Machine-learning estimates, not calculations

formula & theory & remark & result \\
\hline
C2/m TaSb2(20-1) on P63/mmc Er(10-10) & ML-r2SCAN+rVV10 & - & work of separation (WoS) 2.54 J m⁻² \\
LiTl(110) grown on Cu2SnTe3(010) & ML-r2SCAN+rVV10 & - & work of separation (WoS) 0.87 J m⁻² \\
Fm-3m Au(111) on I-42d AgGaTe2(110) & ML-r2SCAN+rVV10 & this method failed a lab check: work of separation & work of separation (WoS) 1.01 J m⁻² \\
Pm-3n Mo3Si(110) on Pm-3m UO3(110) & ML-r2SCAN+rVV10 & this method failed a lab check: work of separation & work of separation (WoS) 2.52 J m⁻² \\
silver(111) on top of tungsten carbide-type molybdenum monocarbide (10−10) & ML-r2SCAN+rVV10 & this method has passed no lab check, and failed one on pairs that react & interfacial cleavage energy 2.55 J m⁻² \\
indium oxyfluoride (011) grown on SrZrN2(10-14) & ML-r2SCAN+rVV10 & - & work of separation (WoS) 1.54 J m⁻² \\
Hf5Ge3(10-10) grown on scandium monosilicide (010) & ML-r2SCAN+rVV10 & - & work of separation (WoS) 2.89 J m⁻² \\
Pnma SrNbO3(010) on I4/mmm Sr2TiO4(001) & ML-r2SCAN+rVV10 & this method failed a lab check: work of separation & work of separation (WoS) 3.02 J m⁻² \\
lithium selenide (110) grown on Cu2CdGeTe4(001) & ML-r2SCAN+rVV10 & - & work of separation (WoS) 0.52 J m⁻² \\
P63/mmc Hf(0001) on P4/mmm Sr2Nb5O9(001) & ML-r2SCAN+rVV10 & - & work of separation (WoS) 2.52 J m⁻² \\
barium magnesium tungstate (110) grown on thorium dioxide (110) & ML-r2SCAN+rVV10 & - & work of separation (WoS) 1.12 J m⁻² \\
TiRe(110) grown on niobium gallium carbide (10-10) & ML-r2SCAN+rVV10 & - & work of separation (WoS) 3.54 J m⁻² \\
gallium(010) on top of B-terminated aluminium diboride-type aluminum diboride (0001) & ML-r2SCAN+rVV10 & this method has passed no lab check, and failed one on pairs that react & interfacial cleavage energy 2.05 J m⁻² \\
Pm-3m SrTl(100) on F-43m InP(100) & ML-r2SCAN+rVV10 & this method failed a lab check: work of separation & work of separation (WoS) 2.22 J m⁻² \\
gold(100) grown on Ti5Al2C3(0001) & ML-r2SCAN+rVV10 & - & work of separation (WoS) 4.37 J m⁻² \\
niobium diselenide (0001) grown on Mo2GaC(10-12) & ML-r2SCAN+rVV10 & - & work of separation (WoS) 1.56 J m⁻² \\
cesium dichloroiodide (01-12) grown on titanium dioxide (101) (P42/mnm) & ML-r2SCAN+rVV10 & - & work of separation (WoS) 0.35 J m⁻² \\
P63/mmc Ti(0001) on Pnma Ru2Si(010) & ML-r2SCAN+rVV10 & - & work of separation (WoS) 5.51 J m⁻² \\
palladium(001) on top of molybdenum disilicide-type molybdenum disilicide (001) & ML-r2SCAN+rVV10 & this method has passed no lab check, and failed one on pairs that react & interfacial cleavage energy 4.85 J m⁻² \\
ScPt3(111) grown on TmAu(110) & ML-r2SCAN+rVV10 & - & work of separation (WoS) 3.54 J m⁻² \\
cubic lanthanum(110) grown on niobium phosphide (101) & ML-r2SCAN+rVV10 & - & work of separation (WoS) 3.2 J m⁻² \\
bismuth ruthenate (111) grown on cesium hexachloroplumbate(IV) (111) & ML-r2SCAN+rVV10 & this method failed a lab check: work of separation & work of separation (WoS) 1.22 J m⁻² \\
PrMg(100) grown on potassium fluoride (100) & ML-r2SCAN+rVV10 & this method failed a lab check: work of separation & work of separation (WoS) 0.7 J m⁻² \\
titanium(10-10) grown on Pd2Ge(11-21) & ML-r2SCAN+rVV10 & - & work of separation (WoS) 4.11 J m⁻² \\